crystal & symmetry & theory & surface energy [J/m²] \\
\hline
ErZn$_{2}$ (111) & Fd$\bar{3}$m, #227 & ML-DFT-r2SCAN & 1.35 \\